Estimates for ideal, clean interfaces

We ran ML-predicted r²SCAN+rVV10 on Pm-3m MgAg(110) on P-1 Mg2V2O7(010) (remark: this method failed a lab check: work of separation) and found that its work of separation is 1.04 J/m².

When cubic perovskite KTaO3(110) grown on orthorhombic CaZrO3(100) is calculated with ML-predicted r²SCAN+rVV10, the work of separation is 2.98 J/m².

When hexagonal Ru(0001) grown on monoclinic NbAs2(20-1) is calculated with ML-predicted r²SCAN+rVV10, the work of separation is 3.59 J/m².

When hexagonal C(0001) grown on L-Mg2NF(001) is calculated with ML-predicted r²SCAN+rVV10 (remark: this method failed a lab check: work of separation), the work of separation is 0.42 J/m².

We ran ML-predicted r²SCAN+rVV10 on the B-terminated ScB2(0001)/Al(001) interface (remark: this method has passed no lab check, and failed one on pairs that react) and found that its work of separation is 3.94 J/m².

We ran ML-predicted r²SCAN+rVV10 on cubic Ir(100) grown on orthorhombic PrScO3(001) (remark: this method failed a lab check: work of separation) and found that its work of separation is 2.25 J/m².

We ran ML-predicted r²SCAN+rVV10 on NaCl-type InTe(100) grown on tetragonal PtS(101) (remark: this method failed a lab check: work of separation) and found that its work of separation is 1.09 J/m².

We ran ML-predicted r²SCAN+rVV10 on face-centered cubic Al(100) grown on tetragonal CuAl2(211) and found that its work of separation is 2.12 J/m².